Estimates for ideal, clean interfaces

an orthorhombic HfSi2(010)/cubic Cs2SnCl6(111) stack was studied in ML-r2SCAN+rVV10 (remark: this method failed a lab check: work of separation), where its work of separation equals 1.7 J/m². Within ML-r2SCAN+rVV10, a tetragonal CoSn2(110)/cubic GaN(110) stack (remark: this method failed a lab check: work of separation) is found to have a work of separation of 1.5 J/m². Within ML-r2SCAN+rVV10, W(110) on SnO(001) (litharge structure) (remark: this method failed a lab check: a work of adhesion's change between two substrates) is found to have a work of separation of 1.71 J/m². Within ML-r2SCAN+rVV10, a L12 Ni3Si(110)/monoclinic NbSe3(001) stack is found to have a work of separation of 2.44 J/m². Fm-3m TaN(100) on I4/mcm Ni2B(110) was studied in ML-r2SCAN+rVV10, where its work of separation equals 3.1 J/m². Cr(110)/HfGeO4(112) was studied in ML-r2SCAN+rVV10 (remark: this method failed a lab check: a work of adhesion's change between two substrates), where its work of separation equals 2.78 J/m². Within ML-r2SCAN+rVV10, a rhombohedral InF3(10-14)/half-Heusler TaRuSb(110) stack is found to have a work of separation of 2.18 J/m². Within ML-r2SCAN+rVV10, a rhombohedral GeSb2Te4(0001)/β-ThCl4(100) stack is found to have a work of separation of 0.15 J/m². Within ML-r2SCAN+rVV10, a cubic YPo(100)/HfO2(001) [Pbca] stack (remark: this method failed a lab check: work of separation) is found to have a work of separation of 1.33 J/m². Co(0001)/LaScO3(010) was studied in ML-r2SCAN+rVV10 (remark: this method failed a lab check: a work of adhesion's change between two substrates), where its work of separation equals 1.29 J/m². a tetragonal TiSb2(110)/cubic RbF(100) stack was studied in ML-r2SCAN+rVV10 (remark: this method failed a lab check: work of separation), where its work of separation equals 0.3 J/m². Pbam Ru5Si3(100) on Cmc21 MoP2(010) was studied in ML-r2SCAN+rVV10, where its work of separation equals 3.39 J/m². Pnma NiGe(101) on Pm-3m TiRu(100) was studied in ML-r2SCAN+rVV10, where its work of separation equals 4.29 J/m². Co(0001)/Mo2C(111) was studied in ML-r2SCAN+rVV10 (remark: this method has passed no lab check, and failed one on pairs that react), where its work of separation equals 3.59 J/m². an orthorhombic YGe3(010)/cubic LaRh2(100) stack was studied in ML-r2SCAN+rVV10, where its work of separation equals 3.78 J/m². Cmcm ZrSi(010) on P63/mmc Ru(10-10) was studied in ML-r2SCAN+rVV10, where its work of separation equals 4.65 J/m². Within ML-r2SCAN+rVV10, a fcc Pt(110)/rhombohedral RbErS2(0001) stack (remark: this method failed a lab check: work of separation) is found to have a work of separation of 0.57 J/m². Within ML-r2SCAN+rVV10, a fcc Co(111)/hexagonal LaSeF(10-10) stack (remark: this method failed a lab check: work of separation) is found to have a work of separation of 0.47 J/m². a cubic Pd3Sn(110)/cubic CdS(100) stack was studied in ML-r2SCAN+rVV10 (remark: this method failed a lab check: work of separation), where its work of separation equals 1.62 J/m². Within ML-r2SCAN+rVV10, a cubic LaMg(111)/cubic CdF2(110) stack (remark: this method failed a lab check: work of separation) is found to have a work of separation of 2.64 J/m². Cmce Ga(111) on P6/mmm LaCu2(0001) was studied in ML-r2SCAN+rVV10, where its work of separation equals 2.45 J/m². Within ML-r2SCAN+rVV10, a cubic HfW2(111)/antifluorite Li2O(111) stack (remark: this method failed a lab check: work of separation) is found to have a work of separation of 1.76 J/m². Within ML-r2SCAN+rVV10, a cubic Mo3Si(100)/tetragonal BaS3(001) stack (remark: this method failed a lab check: work of separation) is found to have a work of separation of 3.13 J/m². Within ML-r2SCAN+rVV10, a cubic ZrRh3(110)/γ′-Cu3Al(001) stack is found to have a work of separation of 3.76 J/m².